{"formula": "Mn (elemental manganese)", "sg": "I-43m", "case": "isolated Cu solute atom", "xc": "ML-r2SCAN", "heat of solution with respect to the pure elemental solute [eV]": -0.1}
{"formula": "Sb (elemental antimony)", "sg": "R-3m", "case": "isolated Co solute atom", "xc": "ML-r²SCAN+rVV10", "heat of solution with respect to the pure elemental solute [eV]": 1.6}
{"formula": "bcc columbium", "case": "isolated Fe solute atom", "xc": "ML-r2SCAN", "heat of solution with respect to the pure elemental solute [eV]": 0.4}
{"formula": "fcc indium metal", "case": "isolated Y solute atom", "xc": "ML-r2SCAN", "heat of solution with respect to the pure elemental solute [eV]": -1.5}